In place of calculations or measurements, all entries below give a machine-learned model's estimate of what the named method would yield. Some random noise has been added.

Going by surrogate hybrid DFT (HSE06), the complex binding energy for neutral pair from neutral constituents (energy cost of separating the pair) for Li on Ca's site next to Sc on Ca's site in CaF2 (Fm-3m) should be 6.84 eV.
The value we adopt for the surrogate hybrid DFT (HSE06) complex binding energy (positive if bound) for neutral pair from neutral constituents of B on W's site next to P on Se's site in 2H-WSe2 (P63/mmc) is 0.5 eV.
Here the binding energy Eb for neutral pair from neutral constituents (positive means attraction) for the As-Sc pair (As(C)–Sc(Si)) in zinc-blende SiC is given by surrogate hybrid DFT (HSE06) as 1.7 eV.
Turning to arsenic substituting for nitrogen paired with an interstitial vanadium atom in h-boron nitride (P63/mmc), the surrogate hybrid DFT (HSE06) binding energy (positive if they attract) (between neutral defects) amounts to 0.3 eV.
Next is Cu on B's site next to interstitial Zr in h-BN (P63/mmc), where surrogate hybrid DFT (HSE06) puts the binding energy Eb for neutral pair from neutral constituents (> 0 is attractive) at 6.72 eV.
Surrogate hybrid DFT (HSE06) predicts the pair binding energy (isolated defects minus complex) for neutral pair from neutral constituents for the Si_N-Ni_i associate in wurtzite gallium mononitride to be about 3.50 eV.
Note that the surrogate hybrid DFT (HSE06) E_bind (neutral pair from neutral constituents, > 0 is attractive) for a pair made of the Zr interstitial and the Au interstitial in molybdenite (moly disulfide) (P6₃/mmc) is 0.8 eV.
Our surrogate hybrid DFT (HSE06) estimate of the binding energy (positive if they attract) (between neutral defects) for the Zr_i-H_O complex in hexagonal lanthanum oxide is 2.1 eV.
At the surrogate hybrid DFT (HSE06) level, the pairing energy (positive if bound) for neutral defects for a pair made of Te at the P position and Hf in an interstitial position (Te_P–Hf_i) in ZB indium phosphide is -0.3 eV.
Next is the (S_O + Li_i) complex in C-type scandium(III) oxide, where surrogate hybrid DFT (HSE06) puts the binding energy (positive if they attract) (between neutral defects) at about -0.1 eV.
Method: surrogate hybrid DFT (HSE06); property: association energy for neutral defects (isolated defects minus complex); structure: a vacancy–Li defect pair (VHf–LiHf) in monoclinic hafnia (P2_1/c); value: -0.2 eV.
In the surrogate hybrid DFT (HSE06) description of Ti-site C paired with Ti-site vanadium in anatase (TiO2), the binding energy of the complex for neutral defects (energy released on pairing) is 1.0 eV.
[surrogate hybrid DFT (HSE06)] The association energy (neutral pair from neutral constituents, > 0 is attractive) for a Sc interstitial next to Ge-site Si in α-quartz GeO2 (P3_121) is 0.6 eV.
In surrogate hybrid DFT (HSE06), the complex binding energy for neutral pair from neutral constituents (positive = bound) associated with the lithium–carbon complex (Li_i–C_As) in zinc-blende aluminum arsenide (F-43m, cubic) is 1.5 eV.
The surrogate hybrid DFT (HSE06) prediction for the binding energy (positive if they attract) (between neutral defects) of As on O's site next to interstitial Co in monoclinic ZrO2 (P21/c) is about 2.96 eV.
For the binding energy of the complex for neutral pair from neutral constituents (energy cost of separating the pair) for S in an interstitial position next to F in an interstitial position in zinc-blende ZnSe (F4̄3m), the surrogate hybrid DFT (HSE06) value is 0.99 eV.
The predicted binding energy Eb (positive means attraction) for neutral pair from neutral constituents for gallium-site silver paired with a zinc interstitial defect in CuAu-type In0.5Ga0.5As (ordered alloy phase), using surrogate hybrid DFT (HSE06), is 1.8 eV.
Applied to the (Hf_B + Ga_B) complex in BN (boron nitride) (F-43m), surrogate hybrid DFT (HSE06) gives the binding energy (positive if they attract) (between neutral defects) as 0.4 eV.
